Estimated by a model fitted to DFT

film of NaInS2(10-11) (R-3m) on In2Ge2O7(010) (C2/m) / estimated r2SCAN+rVV10 / work of separation: 0.79 J/m²
film of Pd20Te7(11-20) (R-3) on SrSn(010) (Cmcm) / estimated r2SCAN+rVV10 / work of separation: 1.5 J/m²